ML-r2SCAN meta-GGA predicts that Sr2Co3Ge [R-3m] has a shear modulus of elasticity of 33.0 GPa.
ML-r2SCAN meta-GGA predicts that Ca7ThAs15MoO48 [P3] has a shear modulus of elasticity of 47.9 GPa.
ML-r2SCAN meta-GGA gives Gd3Si2O6Cl5 [C2/m] a shear modulus of elasticity of 26.8 GPa.
ML-r2SCAN+U predicts that MnTiO4 [P-421m] has a shear modulus of elasticity of 123 GPa.
ML-r2SCAN meta-GGA gives Hf5C4N [I-43m] a shear modulus of elasticity of 199 GPa.
ML-r2SCAN meta-GGA predicts that V3Cu3PdPb6 [I-4] has a shear modulus of elasticity of 27.5 GPa.
ML-r2SCAN meta-GGA predicts that Mo2FeBe2 [P4/mbm] has a shear modulus of elasticity of 138 GPa.
ML-r2SCAN meta-GGA gives NaBe5P2N2 [C222] a shear modulus of elasticity of 63 GPa.
ML-r2SCAN meta-GGA gives CsNaSnF6 [Pbcn] a shear modulus of elasticity of 12.0 GPa.
ML-r2SCAN meta-GGA gives Na2MgB4Ga4H20 [I41/a] a shear modulus of elasticity of 8.0 GPa.
ML-r2SCAN+rVV10 predicts that C6H5CuN4O2S [P21/c] has a shear modulus of elasticity of 7.7 GPa.
ML-r2SCAN meta-GGA predicts that MnCoPtGe [P422] has a shear modulus of elasticity of 54 GPa.
ML-r2SCAN meta-GGA predicts that Fe5NiP2Ir2Rh4 [P4mm] has a shear modulus of elasticity of 87 GPa.
ML-r2SCAN meta-GGA gives MgIn2GeN4 [P-4] a shear modulus of elasticity of 73 GPa.
ML-r2SCAN meta-GGA predicts that Y7Hf2Mg22Pd6 [R3m] has a shear modulus of elasticity of 26.5 GPa.
ML-r2SCAN meta-GGA predicts that Ba3InAlSi2 [Imm2] has a shear modulus of elasticity of 23.1 GPa.